Values estimated by a neural network for known or invented materials (not calculations)

compound; theory; remark; work of separation [J/m²]
bilayer LuReTe4; ML-r²SCAN+rVV10; this method failed a lab check; 0.340
Li₂WS₄ homobilayer; ML-r²SCAN+rVV10; this method failed a lab check; 0.179
HfS₂ homobilayer; ML-r²SCAN+rVV10; this method failed a lab check; 0.273
bilayer VIrSe4; ML-r²SCAN+rVV10; this method failed a lab check; 0.375
CuC₃NH₄Cl homobilayer; ML-r²SCAN+rVV10; this method failed a lab check; 0.246
TcTe₂ homobilayer; ML-r²SCAN+rVV10; this method failed a lab check; 0.329
NbTiTe₃ homobilayer; ML-r²SCAN+rVV10; this method failed a lab check; 0.351
GaSiTe homobilayer; ML-r²SCAN+rVV10; this method failed a lab check; 0.255
ZrSe homobilayer; ML-r²SCAN+rVV10; this method failed a lab check; 0.483
NbY₂Te₂ homobilayer; ML-r²SCAN+rVV10; this method failed a lab check; 0.377
TaTe₄Cl homobilayer; ML-r²SCAN+rVV10; this method failed a lab check; 0.308
In₂Si₂O₅(OH)₄ homobilayer; ML-r²SCAN+rVV10; this method failed a lab check; 0.426
MnBi₂Te₄ homobilayer; ML-r²SCAN+rVV10; this method failed a lab check; 0.301
bilayer Sr2Al2Te5; ML-r²SCAN+rVV10; this method failed a lab check; 0.249
bilayer SrBi2O4; ML-r²SCAN+rVV10; this method failed a lab check; 0.353
bilayer MnTe; ML-r²SCAN+rVV10; this method failed a lab check; 0.318
MgGa₂Se₄ homobilayer; ML-r²SCAN+rVV10; this method failed a lab check; 0.246
bilayer TcO3F; ML-r²SCAN+rVV10; this method failed a lab check; 0.277
FeNiSe₄ homobilayer; ML-r²SCAN+rVV10; this method failed a lab check; 0.507
CuC₂S₂O₆Cl₆ homobilayer; ML-r²SCAN+rVV10; this method failed a lab check; 0.166
SnPt₂ homobilayer; ML-r²SCAN+rVV10; this method failed a lab check; 0.527
WSe₂ homobilayer; ML-r²SCAN+rVV10; this method failed a lab check; 0.350
FeCl₃ homobilayer; ML-r²SCAN+rVV10; this method failed a lab check; 0.192
AuTcTe₄ homobilayer; ML-r²SCAN+rVV10; this method failed a lab check; 0.384
bilayer Ta2AgS4; ML-r²SCAN+rVV10; this method failed a lab check; 0.404
SbTe₂ homobilayer; ML-r²SCAN+rVV10; this method failed a lab check; 0.362
Ca₃Fe₂O₅Br₂ homobilayer; ML-r²SCAN+rVV10; this method failed a lab check; 0.300
ONiTe₄ homobilayer; ML-r²SCAN+rVV10; this method failed a lab check; 0.437
GeBr₂ homobilayer; ML-r²SCAN+rVV10; this method failed a lab check; 0.206
La₂I₅ homobilayer; ML-r²SCAN+rVV10; this method failed a lab check; 0.222
bilayer TlSiTe3; ML-r²SCAN+rVV10; this method failed a lab check; 0.307
MgThBr₆ homobilayer; ML-r²SCAN+rVV10; this method failed a lab check; 0.279